About these data: all values are estimated by a machine-learned model of the named method and are neither calculated nor measured. Some random noise has been added.

Estimated pair binding energy (energy of the isolated neutral defects minus that of the neutral pair) for a complex of the Mo-on-Ge substitution and one Na atom in an interstitial position at nearest-neighbour separation in GeO2 (P42/mnm) (ML-HSE06): 2.29 eV.
For the nearest-neighbour configuration of an interstitial Ru atom and Zn at an interstitial site in SiGe, ordered as zinc blende (the real alloy is random), the ML-HSE06 binding energy (separated minus paired, all defects neutral) is about 0.6 eV.
The predicted binding energy (drop in energy from two distant neutral defects to one neutral pair) for a complex of Na on the Ge sublattice and the Cu-on-Si substitution at nearest-neighbour separation in SiGe, using ML-HSE06, is about 1.8 eV.
The ML-HSE06 prediction for the neutral binding energy (referenced to the two isolated neutral defects, positive if pairing is favoured) of Sr on the Ge sublattice adjacent to La on the Ge sublattice in germanium is 2.15 eV.
The ML-r2SCAN+rVV10 data give the work of separation after relaxation for Rh(001) deposited over C at a coverage of 0.18 ML on rhombohedral trifluoride-type AlF3(10-10) (remark: this method failed a lab check: a work of adhesion's change between two substrates) as 0.38 J/m2.
The ML-r2SCAN value of the film-substrate work of separation (including relaxation, with the impurity remaining on the surface where it is more stable) for the K(110)/rock salt-type TaN(110) junction incorporating 6.5e14 Al atoms per square centimetre (remark: not checked against measurements) is 1.03 J/m2.
